Surrogate-model predictions

| compound | space group | case | method | migration barrier [eV] |
|---|---|---|---|---|
| TaC | Fm-3m | Sn migration by the vacancy mechanism, rock-salt, on C's site, paired with a vacancy of C | ML-predicted r2SCAN | 4.91 |
| TiO2 | P42/mnm | Co migration by the interstitial mechanism, rutile, charge +2 | surrogate r2SCAN | 0.82 |
| Al2O3 | C2/m | Ta migration by the vacancy mechanism, θ-phase, on Al's site, paired with a vacancy of Al, charge -1 | surrogate r2SCAN | 2.81 |
| SiC | F-43m | Mn migration by the interstitial mechanism, 3C, charge 0 | ML-predicted HSE06 | 2.55 |
| ordered zinc-blende GaInAs2 | P-4m2, #115 | interstitial molybdenum (Mo_i) diffusion, q=+1 | ML-r2SCAN | 0.64 |
| ZnTe | F-43m | Fe migration by the interstitial mechanism, zinc-blende, charge +3 | ML-estimated r2SCAN | 0.78 |
| diamond-cubic germanium | Fd-3m, #227 | V_Ge-mediated Ga_Ge diffusion, q=-1 | ML-r2SCAN | 0.87 |
| BeO | P63mc | Ti migration by the interstitial mechanism, wurtzite, charge +2 | ML-estimated r2SCAN | 1.49 |
| bulk 2H-tungsten(IV) sulfide | P63/mmc, #194 | interstitial vanadium diffusion, q=+2 | estimated r2SCAN | 1.3 |
| CdTe | F-43m | Si migration by the vacancy mechanism, zinc-blende, on Cd's site, paired with a vacancy of Cd, charge 0 | ML-r2SCAN | 1.99 |